| Crystal | Symmetry | Functional | Density of states at the Fermi energy [per eV per atom] |
|---|---|---|---|
| Ce2Pt2In | C2/c | ML-r2SCAN meta-GGA | 1.09 |